# Learned estimates of DFT results for materials that may not exist (not first-principles results)

Crystal & Space group & Functional & Predicted ∂E$_g$/∂(ln V) [eV] \\
\hline
SrAgP (strontium silver phosphide) & Pnma & ML-DFT-r2SCAN & -1.61 \\